Estimates, from a fitted model

compound | ML-estimated low-frequency dielectric constant
Lu2ZnO4 (space group I4/mmm) | 13.6
CdHg2S0.97Se0.03O6 | 10.9
Pr2MnCuO6 | 21.0
ZnTa2Cu3O9 | 15.5
Ca3LaAs3O12 (space group R-3m) | 12.1
Ho2ScNbO7 | 26.7
HAuS2 (space group Pm-3m) | 11.4
YTiVO6 | 17.5
Dy2Be2SiO7 | 10.6
V4Si6N6O13 | 7.0
Sr2Ge3O7 | 11.0
Cd4Mo6Cl6O13 | 10.4
CaCo0.92Al0.04Fe0.12Ge1.92O6 | 9.8
NbErTiO6 | 25.5
Ni0.95La0.05H2O2 (space group C2/m) | 9.1
AsBa5O15V3 | 11.5